Approximate values from a learned model for real and hypothetical materials.

| crystal | theory | dens. [g/cm^3] |
|---|---|---|
| glassy Ge16Sb19Te65 | an ML model of a learned potential | 5.74 |
| glassy As43Se33Te24 | an ML model of a learned potential | 4.71 |
| glassy Ge39S40Si21 | an ML model of a learned potential | 2.96 |
| amorphous Mg65Sb35 oxide | an ML model of a learned potential | 3.92 |
| glassy Ga17S35Si48 | an ML model of a learned potential | 3.07 |
| glassy As9Ge18Se27Te46 | an ML model of a learned potential | 4.87 |
| amorphous Mg51Al27Ta13Si9 oxide | an ML model of a learned potential | 3.93 |
| glassy As29Sb15Se56 | an ML model of a learned potential | 4.59 |